Machine-learning estimates, not calculations

{"compound": "monoclinic HfO2", "system": "titanium substituting for hafnium next to a hafnium interstitial", "method": "ML-estimated HSE06", "remark": "shallow levels aren't counted", "E_C − ε(+2/+1) [eV]": 1.49}
{"compound": "theta-Al2O3", "space_group": "C2/m", "system": "Al on O's site next to interstitial vanadium (V, which isn't a vacancy)", "method": "surrogate HSE06", "remark": "shallow levels aren't counted", "transition level below conduction band (+4/+2) [eV]": 4.02}